Predictions of a model fitted to DFT (not simulated directly).

ML-r²SCAN run on Al5As2IO10 [C2/m, No. 12] finished: mean electron mass = 0.88 electron masses